A fitted model's guesses for real and hypothetical materials (not simulated directly):

ML-r²SCAN+rVV10 with HSE06 band edges run on Rh(111) bonded to rutile-type SnO2(100) finished: electron barrier height = 0.20 eV
ML-r²SCAN+rVV10 run on K2PoBr3Cl3 in P312, no. 149 finished: bulk modulus K = 15.1 GPa
ML-r²SCAN+rVV10 run on Y4Se3S in Pm-3m, no. 221, (110) slab finished: work function φ = 2.66 eV
ML-DFT-r2SCAN run on Pt2Ga2O7 in C2/m, (20-1) surface finished: ionization potential (IP) = 6.90 eV
ML-r²SCAN+rVV10 with HSE06 band edges run on Ta(110) on KBr(001) (rock salt structure) finished: electron barrier height = 1.53 eV
ML-r²SCAN+rVV10 run on amorphous InGaZnOx (In:Ga:Zn = 49:30:21) (remark: a learned potential made the glass) finished: elastic modulus = 106 GPa
ML-DFT-r2SCAN run on Ag2PdF8 in P21/c, no. 14 finished: estimated E_g = 0.79 eV
ML-r²SCAN+rVV10 run on film of ZrNi3(10-10) on Cr5B3(001) (remark: this method failed a lab check) finished: interfacial work of separation = 5.47 J m-2
ML-r²SCAN+rVV10 run on stack of two YSbS4 monolayers (remark: this method failed a lab check) finished: work of adhesion = 0.249 J m-2
ML-DFT-r2SCAN run on largely disordered NiTl/HfO2 gate stack, interfacial oxygen 7 nm⁻² (remark: a learned potential made the glass; this method failed a lab check) finished: Φ_m,eff = 5.05 eV
ML-DFT-r2SCAN run on Sc3GaFe2Sb2Se in Pnma, no. 62 finished: shear modulus = 48.1 GPa
ML-r²SCAN+rVV10 run on Ca2Th9Sn7PtN7 in Fm-3m finished: intraband plasma frequency = 2.33 eV